Estimated by a model fitted to DFT

Q: What does surrogate HSE give for a pair made of silicon replacing hafnium and calcium replacing hafnium in polar orthorhombic hafnium(IV) oxide (Pca2_1) (remark: shallow levels aren't counted)?
A: The transition level above valence band (0/-2) is 1.56 eV.

Q: What does estimated HSE give for In on Al's site next to Ti on Al's site in wurtzite AlN (P63mc)?
A: The binding energy (positive if they attract) (between neutral defects) is 0.03 eV.

Q: What does ML-HSE give for a pair made of sulfur replacing carbon and bismuth replacing carbon in 4H-carborundum (P6_3mc) (remark: shallow levels aren't counted)?
A: The transition level above valence band (0/-1) is 2.97 eV.

Q: What does ML-HSE give for a pair made of a gallium interstitial and fluorine replacing nitrogen in alpha-gallium mononitride (remark: shallow levels aren't counted)?
A: The transition level above valence band (+1/0) is 3.02 eV.

Q: What does ML-predicted HSE give for P on Si's site next to interstitial Na in α-quartz SiO2 (P3221) (remark: shallow levels aren't counted)?
A: The transition level above valence band (+2/0) is 4.39 eV.

Task: estimate the ML-predicted HSE result for a pair made of a chromium interstitial defect and a magnesium substitutional in carbon (C) (Fd-3m) (remark: shallow levels aren't counted).
Answer: transition level above valence band (0/-1) 4.08 eV

Task: estimate the estimated HSE result for a pair made of a germanium interstitial and an indium substitutional in germanium-I.
Answer: binding energy (positive if they attract) (In_Ge(-1) + Ge_i(+2) → In_Ge–Ge_i(+1)) 1.01 eV

Task: estimate the ML-predicted HSE result for La on Zr's site next to interstitial Ni in monoclinic ZrO2 (P21/c).
Answer: binding energy (positive if they attract) (Fermi level at the host's own trapped hole's level) 0.22 eV